Surrogate-model predictions

At the ML-estimated r2SCAN+rVV10 level, a P21/m HfTe3(001)/I4/mmm Pt2Si(112) junction shows a work of interfacial separation of 0.93 J/m^2.
According to ML-estimated r2SCAN+rVV10, a Pnnm CuSe2(101)/Fm-3m Au(111) junction has a work of interfacial separation of 1 J/m^2.
According to ML-estimated r2SCAN+rVV10, a Pm-3m Sc3InN(111)/Fd-3m LaRh2(110) junction has a work of interfacial separation of 3.52 J/m^2.
At the ML-estimated r2SCAN+rVV10 level, a Pnma GdAlO3(001)/R-3m RbLuO2(10-14) junction shows a work of interfacial separation of 1.08 J/m^2.
According to ML-estimated r2SCAN+rVV10, Pm-3m TiRu(100) on Pm-3m TiIr3(110) has a work of interfacial separation of 5.9 J/m^2.
At the ML-estimated r2SCAN+rVV10 level, a Cmcm LaRh(010)/Fd-3m ZrW2(110) junction shows a work of interfacial separation of 2.81 J/m^2.
According to ML-estimated r2SCAN+rVV10, a Pna21 CdP2(010)/I-42d SiO2(110) junction has a work of interfacial separation of 1.17 J/m^2.
According to ML-estimated r2SCAN+rVV10, a R-3m HgIn(01-12)/Pnma Cr3C2(001) junction has a work of interfacial separation of 2.44 J/m^2.
At the ML-estimated r2SCAN+rVV10 level, a Fm-3m Cu(110)/P21/m HfSe3(001) junction (remark: this method failed a lab check: work of separation) shows a work of interfacial separation of 1.32 J/m^2.
At the ML-estimated r2SCAN+rVV10 level, P63/mmc WB2(0001) on Fm-3m Rh(100) shows a work of interfacial separation of 6.45 J/m^2.
At the ML-estimated r2SCAN+rVV10 level, a P21/m Pt6Si5(001)/P63/mmc Lu(10-11) junction shows a work of interfacial separation of 4.51 J/m^2.
According to ML-estimated r2SCAN+rVV10, a P-62m TaN(10-10)/P6/mmm YCu5(0001) junction has a work of interfacial separation of 3.72 J/m^2.
At the ML-estimated r2SCAN+rVV10 level, a Fm-3m ErSb(100)/Fm-3m GeTe(110) junction (remark: this method failed a lab check: work of separation) shows a work of interfacial separation of 0.62 J/m^2.
At the ML-estimated r2SCAN+rVV10 level, a Pm-3m MgAu(110)/P42/mnm SnO2(101) junction (remark: this method failed a lab check: work of separation) shows a work of interfacial separation of 2.4 J/m^2.
According to ML-estimated r2SCAN+rVV10, a Fd-3m HfMo2(111)/P42/mnm MgF2(101) junction (remark: this method failed a lab check: work of separation) has a work of interfacial separation of 1.22 J/m^2.
At the ML-estimated r2SCAN+rVV10 level, a Pm-3n V3Sn(111)/R-3m CsICl2(01-12) junction (remark: this method failed a lab check: work of separation) shows a work of interfacial separation of 2.45 J/m^2.